| crystal | symmetry | case | functional | result |
|---|---|---|---|---|
| ZrScNbInRh | Pmmm, no. 47 | - | ML-r2SCAN | maximum plasma frequency 4.04 eV |
| NaTlPb2Cl6 | R3, no. 146 | evaluated at temperature T = 300 K | ML-r2SCAN+rVV10 | median mean free path of heat carriers 10.4 nm |
| Zr2MoRu5 | I4/mmm, no. 139 | - | ML-r2SCAN | spin-orbit-corrected cohesive energy E_coh 6.18 eV per atom |
| LuF3 | P-31c | - | ML-r2SCAN | Young's modulus 135 GPa |